Estimates, from a fitted model

ML-estimated isotropic shear modulus [gigapascals]
Al2 In1 Mo5, 96
Mn₂.₄₃Fe₀.₄₇Ca₀.₁₂Al₁.₉₈Si₃O₇.₂S₄.₈, 36.9
Co1 Ni1 Zn1, 61
Pt₀.₉₄Al₀.₀₆, 65
C2 Hf3 Si1, 134
Ti₂.₉₆Zr₀.₀₄SiC₂, 142
F4 Ga1 Mo4 Se4, 24.6
MoBi2I2O11, 25.2
Mn1 O4 Si1, 65
Dy1 Fe4 Sn2, 47.9
Co₁.₉₇Rh₀.₀₃AlC (No. 194), 94
Bi1 Ga1 Hf2 Ni2 (No. 122), 68
Mo1 Pd3, 87
Ca0.983Mg0.017CO3, 34.7
C1 Ga1 Ti3, 101
Ce1 S4 Sb4 Ti2, 35.7